Surrogate-model predictions

1. alpha-quartz SiO2 (P3221), interstitial C next to interstitial F: surrogate DFT-HSE06 (remark: shallow levels aren't counted) (-/0) CTL above the VBM 4.89 eV
2. 4H-silicon carbide (P63mc), Te–C defect pair (Te_C–C_Si): ML-estimated DFT-HSE06 (remark: shallow levels aren't counted) (0/+) CTL above the VBM 2.16 eV
3. monoclinic hafnium oxide, H–Fe defect pair (H_i–Fe_i): ML-predicted DFT-HSE06 (remark: shallow levels aren't counted) (-/0) CTL above the VBM 4.21 eV
4. tetragonal germanium dioxide, Zr–Cd defect pair (Zr_Ge–Cd_Ge): ML-DFT-HSE06 (remark: shallow levels aren't counted) (-/0) CTL above the VBM 0.87 eV
5. diamond cubic Si (Fd-3m), interstitial Cr next to interstitial Cu: estimated DFT-HSE06 (remark: shallow levels aren't counted) (+/2+) CTL above the VBM 0.35 eV
6. bixbyite indium oxide (Ia-3), Cl–C defect pair (Cl_O–C_O): ML-estimated DFT-HSE06 (remark: shallow levels aren't counted) (5+/7+) CTL above the VBM 1 eV
7. InGaZnO4 (IGZO) (P2/m), Be–Ge defect pair (Be_i–Ge_In), ordered alloy phase: ML-predicted DFT-HSE06 (remark: shallow levels aren't counted) (+/3+) CTL above the VBM 2.95 eV
8. wurtzite aluminum nitride (P63mc), Ni–Cl defect pair (Ni_i–Cl_i): estimated DFT-HSE06 (remark: shallow levels aren't counted) (-/0) CTL above the VBM 3.44 eV
9. wurtzite GaN (P63mc), Ca on Ga's site next to Ge on Ga's site: surrogate DFT-HSE06 (remark: shallow levels aren't counted) (0/+) CTL above the VBM 0.18 eV
10. monoclinic gallium oxide, Zr–Mo defect pair (Zr_Ga–Mo_Ga): surrogate DFT-HSE06 (remark: shallow levels aren't counted) (+/2+) CTL above the VBM 2.76 eV
11. baddeleyite (zirconia), Li–C defect pair (Li_i–C_O): ML-predicted DFT-HSE06 (remark: shallow levels aren't counted) (-/+) CTL above the VBM 2.73 eV
12. rocksalt magnesium oxide, Sr–B defect pair (Sr_Mg–B_Mg): ML-DFT-HSE06 (remark: shallow levels aren't counted) (-/0) CTL above the VBM 6.01 eV